{"formula": "Nb3B4(001) grown on rhombohedral MoS2(0001)", "xc": "ML-r2SCAN+rVV10", "remark": "this method failed a lab check", "work of interfacial separation [J/m^2]": 2.0}
{"formula": "Pnma PtSi(101) on P63/mmc WSe2(0001)", "xc": "ML-r2SCAN+rVV10", "remark": "this method failed a lab check", "work of interfacial separation [J/m^2]": 0.6}
{"formula": "P42/ncm AuI(001) on Fm-3m ThO2(110)", "xc": "ML-r2SCAN+rVV10", "remark": "this method failed a lab check", "work of interfacial separation [J/m^2]": 0.3}
{"formula": "P63mc CdSe(10-10) on Pbca HfO2(010)", "xc": "ML-r2SCAN+rVV10", "remark": "this method failed a lab check", "work of interfacial separation [J/m^2]": 0.7}
{"formula": "P63/mmc InGaO3(11-20) on Pm-3m KMgF3(100)", "xc": "ML-r2SCAN+rVV10", "remark": "this method failed a lab check", "work of interfacial separation [J/m^2]": 1.1}
{"formula": "TiC(100) grown on ZnTe(110)", "xc": "ML-r2SCAN+rVV10", "remark": "this method failed a lab check", "work of interfacial separation [J/m^2]": 0.5}
{"formula": "Fm-3m VH2(110) on F-43m BP(110)", "xc": "ML-r2SCAN+rVV10", "remark": "this method failed a lab check", "work of interfacial separation [J/m^2]": 2.2}
{"formula": "SrS(100) grown on Ag3Sn(100)", "xc": "ML-r2SCAN+rVV10", "remark": "this method failed a lab check", "work of interfacial separation [J/m^2]": 0.7}
{"formula": "Bi2Te2S(0001) grown on RbBr(100)", "xc": "ML-r2SCAN+rVV10", "remark": "this method failed a lab check", "work of interfacial separation [J/m^2]": 0.2}
{"formula": "CaSe(100) grown on MgAl2O4(111)", "xc": "ML-r2SCAN+rVV10", "remark": "this method failed a lab check", "work of interfacial separation [J/m^2]": 1.8}
{"formula": "CaMg2Sb2(10-11) grown on PtSe2(0001)", "xc": "ML-r2SCAN+rVV10", "remark": "this method failed a lab check", "work of interfacial separation [J/m^2]": 0.5}
{"formula": "Pt(100) grown on Hf2Ge(112), coincidence cell 3", "xc": "ML-r2SCAN+rVV10", "remark": "this method failed a lab check", "work of interfacial separation [J/m^2]": 5.7}
{"formula": "Pnma Cr3C(001) on Fm-3m HoS(100)", "xc": "ML-r2SCAN+rVV10", "remark": "this method failed a lab check", "work of interfacial separation [J/m^2]": 2.6}
{"formula": "TaAs(103) grown on CrB(010)", "xc": "ML-r2SCAN+rVV10", "remark": "this method failed a lab check", "work of interfacial separation [J/m^2]": 3.5}
{"formula": "Fm-3m PbS(100) on I-4 ZnAl2Te4(100)", "xc": "ML-r2SCAN+rVV10", "remark": "this method failed a lab check", "work of interfacial separation [J/m^2]": 0.2}
{"formula": "R-3c Al6Ge5(10-11) on Pmc21 ScAlN2(010) [wurtzite (10-10)]", "xc": "ML-r2SCAN+rVV10", "remark": "this method failed a lab check", "work of interfacial separation [J/m^2]": 2.2}